The numbers that follow are not calculations or measurements: all are machine-learned estimates of what the specified method would give. Some random noise has been added.

Applied to In (101)/BaF2 (111) with 0.86 ML of fluorine between film and substrate (remark: this method failed a lab check: a work of adhesion's change between two substrates), surrogate r2SCAN+rVV10 gives the work of separation as about 0.9 J/m2.
In the surrogate r2SCAN description of an extra scandium atom between lattice sites at the interface that Si (001) forms with Zr0.9Al0.1O1.95 (remark: an idealized interface; a learned potential made the glass), the segregation energy (dopant energy at the best interface site minus that inside the semiconductor) is -3.43 eV.
Here the E_b (neutral defects, energy released on pairing) for substitutional Li adjacent to substitutional Re in Ge is given by surrogate HSE06 as about 1.8 eV.
For a bismuth–sodium defect pair (Bi$_{Si}$–Na$_{i}$) in elemental silicon-I, surrogate HSE06 gives the binding energy E$_{b}$ (positive if bound) for neutral defects as 0.3 eV.
We report the surrogate r2SCAN+rVV10 work of adhesion (energy per area to part the interface into relaxed surfaces, leaving the impurity where the energy is lower) for the Ta (110)/bixbyite-type In2O3 (110) interface after the addition of 9.6e14 atoms/cm² of hydrogen (remark: this method failed a lab check: a work of adhesion's change between two substrates) as about 2.4 J/m2.
Entry for the C_Si substitutional defect at the interface of Si (111) with an overlayer of Hf5Si3 (remark: an idealized interface): surrogate r2SCAN segregation energy (best interface site versus semiconductor bulk, negative values favour pile-up) = -1.5 eV.
